amorphous Si60Y25Mg15 oxide by ML-r2SCAN meta-GGA (remark: a learned potential made the glass) -> formation energy -3.1 eV/atom
Rh3Sn2Bi (P-62m) by ML-GGA-PBEsol -> resistivity at 300 K 14 μΩ cm